Source of all values: a machine-learned model estimating the named method's output, not calculations or measurements. Some random noise has been added.

Note that the estimated r2SCAN+rVV10 work of separation for β-silicon nitride-type Si3N4(0001) coated with Sn(100), with 4.0e14 atoms/cm² of B at the boundary (remark: this method failed its lab check) is about 0.4 J/m2.
For the film-substrate work of separation (including relaxation, with the impurity remaining on the surface where it is more stable) of the NiAl(110)-on-fluorite-type CoSi2(111) interface carrying Cl at a coverage of 0.56 ML (remark: this method has passed no lab check, and failed one on pairs that react), estimated r2SCAN+rVV10 yields 0.7 J/m2.
The estimated r2SCAN work of separation (relaxed, with the impurity staying on whichever surface gives the lower energy) for In(101)/Ti-ended Mn5Si3-type Ti5Si3(0001) with 11.8 atoms of F per square nanometre between film and substrate (remark: not checked against measurements) is 0.22 J/m2.
For a film of Sb(0001) on Sr-ended SrMoO3(001) (cubic perovskite structure) with H impurities at 2.4e14 cm⁻² at the interface (remark: this method has passed no lab check, and failed one on pairs that react), estimated r2SCAN+rVV10 gives the relaxed interfacial work of separation as 0.9 J/m².
The estimated r2SCAN+rVV10 result for the relaxed separation work of Ir(001) in contact with IrO2(101) (rutile structure) across an interface containing C impurities at 8.8e14 cm⁻² (remark: this method has passed no lab check, and failed one on pairs that react) is 2.46 J/m2.
With exchange and correlation described by estimated r2SCAN+rVV10, the work of separation (relaxed separated slabs minus the joined interface, per unit area, with the impurity on its preferred side) for the interface between Fe(110) and NiGe(210) (MnP structure) containing 0.20 ML of H (remark: this method has passed no lab check, and failed one on pairs that react) is 2.77 J/m².
With exchange and correlation described by estimated r2SCAN, the relaxed work of separation (cost per unit area of detaching the film, with the impurity on the more favourable face) for a layer of Sn(100) on a substrate of B-ended ScB2(0001) (aluminium diboride structure) with 11.7 atoms/nm² of B sandwiched between them (remark: not checked against measurements) is about 0.82 J/m².
System: the Ru(0001)-on-In2O3(0001) (corundum structure) interface carrying an amount of C equivalent to 2/3 ML (remark: this method failed a lab check: a work of adhesion's change between two substrates); functional: estimated r2SCAN+rVV10; work of adhesion (energy per area to part the interface into relaxed surfaces, leaving the impurity where the energy is lower): about 2.3 J/m2.
The estimated r2SCAN number for the separation energy per unit area (after relaxation, impurity kept on the side that minimizes the energy) of Cr(110) on LaOBr(001) (matlockite structure) with 3.9e14 atoms/cm² of H between them (remark: not checked against measurements) is about 0.1 J/m².
For the separation energy per unit area (after relaxation, impurity kept on the side that minimizes the energy) for the interface between Au(001) and WO3(001) (monoclinic tungsten trioxide structure) containing 9.2e14 O atoms per square centimetre (remark: not checked against measurements), the estimated r2SCAN value is 0.2 J/m².
[estimated r2SCAN+rVV10] The relaxed work of separation for the Ir(111)-on-rutile-type RuO2(101) interface carrying 10.3 atoms/nm² of N (remark: this method has passed no lab check, and failed one on pairs that react) is 1.11 J/m².
Density functional theory with estimated r2SCAN puts the relaxed separation work for CoAl(110)/baddeleyite-type ZrO2(-111) with C at an areal density of 3.8 nm^-2 between film and substrate (remark: not checked against measurements) at 0.86 J/m².
The estimated r2SCAN value of the impurity-modified work of separation for Pd(111) deposited over 2.2 atoms/nm² of F on wolframite-type ZnWO4(010) (remark: not checked against measurements) is 0.6 J/m2.
If estimated r2SCAN is used for an interface holding 1.0e15 Ti atoms per square centimetre between Cu(111) and RhSi(001) (FeSi structure) (remark: not checked against measurements), the resulting relaxed work of separation (cost per unit area of detaching the film, with the impurity on the more favourable face) is 2.92 J/m².
Our estimated r2SCAN estimate of the relaxed work of separation for Cr(110) on Ta2O5(111) (B-type pentoxide structure) with 13.0 atoms/nm² of H where the two meet (remark: not checked against measurements) is 0.14 J/m2.
